Machine-learning estimates, not calculations

| compound | symmetry | case | theory | remark | result |
|---|---|---|---|---|---|
| beta-Ga2O3 | C2/m | single Si atom replacing Ga paired with Hf substituting for Ga at nearest-neighbour distance | ML-estimated HSE06 | - | fixed-charge binding energy (q = +2) -0.28 eV |
| α-Al2O3 | - | Fe_Al substitution beside Fe substituting for Al | estimated HSE06 | shallow levels aren't counted | position of the 0/-1 level above the VBM 4.16 eV |
| SiGe, ordered as zinc blende (the real alloy is random) | - | Bi_Ge-Ge_i pair | ML-HSE06 | shallow levels aren't counted | +3/+1 level relative to the VBM 0.16 eV |
| beta-Si3N4 | P63/m | Be on Si's site next to Ca on Si's site | ML-HSE06 | - | E_B (neutral) 2.23 eV |
| bulk hexagonal BN | - | gallium on the nitrogen site next to molybdenum replacing a boron atom | ML-HSE06 | - | binding energy (positive if they attract) (Ga_N(0) + Mo_B(+1) → Ga_N–Mo_B(+1)) 3.27 eV |
| zinc-blende GaAs | F-43m | B-on-Ga substitution with the W-on-Ga substitution as its nearest neighbour | ML-predicted HSE06 | - | reaction energy gain for B_Ga(0) + W_Ga(-1) → B_Ga–W_Ga(-1) 0.02 eV |
| wurtzite GaN | P63mc | complex of Re substituting for Ga and an O_i interstitial | surrogate HSE06 | - | reaction energy gain for Re_Ga(+1) + O_i(0) → Re_Ga–O_i(+1) 0.98 eV |
| HfO2 | - | interstitial Ru atom carrying total charge +2, monoclinic | ML-estimated HSE06 | - | migration barrier 3.77 eV |
| quartz (SiO2) | P3221 | first-neighbour pair formed by N substituting for O and I at a site normally held by O | ML-predicted HSE06 | shallow levels aren't counted | location of ε(+3/+2) above the valence band edge 0.24 eV |
| CaF2 | Fm-3m | nearest-neighbor pair of a P atom occupying a Ca site and Cl on the F site | estimated HSE06 | - | pair binding energy (Cl_F(0) + P_Ca(-3) → Cl_F–P_Ca(-3)) 1.38 eV |
| 4H-SiC | - | complex of one N atom in an interstitial position and Al substituting for Si at nearest-neighbour separation | ML-predicted HSE06 | - | reaction energy gain for Al_Si(0) + N_i(+1) → Al_Si–N_i(+1) 1.39 eV |
| monoclinic ZrO2 | - | nearest-neighbour pair of S at a site normally held by O and Mo occupying one Zr site | ML-HSE06 | - | binding energy (positive if they attract) (Mo_Zr(+2) + S_O(0) → Mo_Zr–S_O(+2)) 0.37 eV |
| C | Fd-3m | nearest-neighbor pair of a Si_C substitution and a N_C substitution | ML-predicted HSE06 | - | binding energy with the Fermi level at the conduction band's bottom 1.3 eV |
| Si | Fd-3m | Lu migration by the vacancy mechanism, diamond-cubic, on Si's site, paired with a vacancy of Si, charge -2 | ML-r2SCAN | - | migration barrier 2.36 eV |
| rock-salt MgO | - | I_O-V_Mg pair | ML-predicted HSE06 | - | binding energy, neutral complex from neutral partners 9.2 eV |
| α-quartz GeO$_{2}$ | No. 152 | S substituting for O adjacent to a vanadium interstitial | ML-predicted hybrid DFT (HSE06) | shallow levels aren't counted | (+/2+) charge transition level above the VBM 3.05 eV |
| hexagonal La2O3 | - | Lu atom occupying a La site beside substitutional C on the La sublattice | ML-estimated HSE06 | - | complex binding energy, C_La(+1) + Lu_La(0) → C_La–Lu_La(+1) 0.4 eV |
| In0.5Ga0.5As, with In and Ga in alternate (001) planes (the real alloy is mostly random) | - | 1NN complex of substitutional Cl on the As site with the V_In defect | estimated HSE06 | - | binding energy (positive if they attract) (Cl_As(+2) + v_In(-1) → Cl_As–v_In(+1)) 1.62 eV |
| diamond-cubic Ge | - | Ag occupying one Ge site and an interstitial O atom side by side | ML-estimated HSE06 | - | equilibrium binding energy at the conduction band's bottom 0.18 eV |
| AlN | - | substitutional Re on the Al sublattice diffusing with a Al vacancy, q = -3, wurtzite | surrogate HSE06 | - | rate-limiting migration barrier 2.88 eV |
| InGaZnO₄ | P2/m, no. 10 | defect pair of a Zn vacancy defect and an interstitial vanadium atom, ordered alloy structure | ML-estimated HSE06 | shallow levels aren't counted | transition level above valence band (+1/0) 2.81 eV |
| HfZrO4 | Pc | Cd_Hf-F_i complex, an ordered alloy | ML-predicted HSE06 | shallow levels aren't counted | energy of the +1/0 transition below the conduction band bottom 4.96 eV |
| bixbyite In2O3 | - | Zr_In-Ni_i pair | ML-predicted HSE06 | shallow levels aren't counted | E(+3/+2) − E_VBM 1.69 eV |
| α-SnO | - | nearest-neighbor pair of an extra, interstitial Fe atom and a Cr_i interstitial | estimated HSE06 | - | binding energy of the complex formed via Cr_i(0) + Fe_i(+1) → Cr_i–Fe_i(+1) 0.59 eV |
| GaP | - | Ni in interstitial configuration in charge state +1, zinc-blende | ML-predicted r2SCAN | - | energy barrier for diffusion (excluding formation) 0.39 eV |
| 2H-WSe2 | - | complex of an antimony atom occupying a tungsten site and an extra, interstitial selenium atom | ML-estimated HSE06 | - | E_B (neutral) 0.11 eV |
| zinc-blende AlAs | - | P at a site normally held by Al immediately neighbouring Si substituting for Al | surrogate HSE06 | - | binding energy (attraction positive) for P_Al(+1) + Si_Al(+1) → P_Al–Si_Al(+2) -0.24 eV |
| zinc-blende InP | - | complex of a B_In substitution and interstitial manganese | ML-HSE06 | shallow levels aren't counted | +2/+1 ionization level above the VBM 0.48 eV |
| rhombohedral LaAlO3 | R-3c | first-neighbour pair formed by substitutional Si on the Al site and Br substituting for O | ML-predicted HSE06 | shallow levels aren't counted | thermodynamic +4/+2 level above the valence band 0.19 eV |
| zircon, ZrSiO4 | - | P_Si-Ta_Zr pair | surrogate HSE06 | - | defect-pair binding energy for P_Si(+1) + Ta_Zr(-1) → P_Si–Ta_Zr(0) 0.88 eV |